# ML estimates (not simulated directly)

Task: estimate the ML-r2SCAN with HSE06's shift result for amorphous Ti53Al47 oxide (remark: a learned potential made the glass; this method failed a lab check).
Answer: predicted Tauc-plot optical bandgap 4.16 eV